Values estimated by a neural network for known or invented materials:

With ML-r2SCAN+rVV10, we obtain for NbC(001) covered by Pt(001) (remark: this method failed a lab check) a work of interfacial separation per unit area of 3.49 J m-2.
With ML-r2SCAN+rVV10, we obtain for W-terminated WC(0001) covered by Bi(0001) (remark: this method failed a lab check) a work of interfacial separation per unit area of 1.51 J m-2.
With ML-r2SCAN+rVV10, we obtain for Mo-terminated Mo<sub>2</sub>B(001) covered by Au(001) (remark: this method failed a lab check) a work of interfacial separation per unit area of 3.93 J m-2.
With ML-r2SCAN+rVV10, we obtain for RhSi(110) covered by Cu(111) (remark: this method failed a lab check) a work of interfacial separation per unit area of 2.98 J m-2.